Neural-network predictions for materials that may not exist

formula, symmetry, case, theory, remark, result
Ga28.5Sn7.1W1.9O62.5 glass, -, -, ML-r2SCAN+rVV10, a learned potential made the glass, formation energy -1.96 eV/atom
Cs3 S7 Si1 Ta1, Cm, (130) face, ML-r2SCAN+rVV10, -, surface energy per unit area 0.25 J/m2